{"compound": "AmSe2Cl2", "space_group": "C2/m", "method": "ML-HSE06", "predicted E_gap [eV]": 0.4}
{"compound": "DyAgAl", "space_group": "P6_3/mmc", "method": "ML-r2SCAN", "bulk elastic modulus [GPa]": 79}
{"compound": "Ag3InAl2Se6", "space_group": "I-4", "system": "Se vacancy defect", "method": "ML-r2SCAN+rVV10 with HSE06 band edges", "remark": "further charges may be stable", "(0/-) charge transition level above the VBM [eV]": 1.7}
{"compound": "Bi2Mg10Te7", "space_group": "P2_1", "system": "(100) slab", "method": "ML-r2SCAN+rVV10", "ionization energy [eV]": 5.4}
{"compound": "R-3m RbYS2(10-14) on Pm-3m BaSnO3(100)", "method": "ML-r2SCAN+rVV10 with HSE06 band edges", "E_v(RbYS2) - E_v(BaSnO3) [eV]": 1.7}
{"compound": "Zr8InCu2RhS16", "space_group": "Pbcn", "method": "ML-r2SCAN", "remark": "without LO-TO splitting", "highest Γ-point phonon frequency [1/cm]": 383}
{"compound": "KLi3Ge2I8", "space_group": "P21/c", "method": "ML-r2SCAN+rVV10", "hole effective mass [mₑ]": 1.4}
{"compound": "K3RbFe6Co2Se8", "space_group": "P-1", "system": "Co migration by the vacancy mechanism, charge: 1, path: the easiest", "method": "ML-r2SCAN+rVV10 on a learned potential's paths", "migration energy barrier [eV]": 1.2}
{"compound": "Zn0.6875Mg0.3125O/Ga0.0625Al0.9375N heterojunction, (0001) orientation, at the in-plane lattice constant of Al0.1875Ga0.8125N", "method": "ML-HSE06 + SOC", "remark": "this method failed a lab check", "E_v(Mg0.3125Zn0.6875O) - E_v(Al0.9375Ga0.0625N) [eV]": 0.4}
{"compound": "Pr7Co6Al7", "space_group": "P4/mbm", "method": "ML-r2SCAN", "plasma frequency [eV]": 1.7}
{"compound": "amorphous Mg26As26Te48", "method": "ML-r2SCAN with HSE06's shift", "remark": "a learned potential made the glass; this method failed a lab check", "predicted E_Tauc [eV]": 1.3}
{"compound": "Al10Zn26Ni4Pd3", "space_group": "P3", "method": "ML-r2SCAN", "E_f [eV/atom]": -0.2}